ML-HSE06 hybrid DFT gives a Li$_{\mathrm{Mg}}$ center in zinc-blende magnesium telluride (remark: further charges may be stable) a transition level above valence band (0/-1) of 0.61 eV.

ML-HSE06 hybrid DFT predicts that a Na$_{\mathrm{Ca}}$ center in CaZnSe$_{2}$ (calcium zinc selenide) (Pna2$_{1}$, No. 33) (remark: further charges may be stable) has a transition level above valence band (0/-1) of 0.50 eV.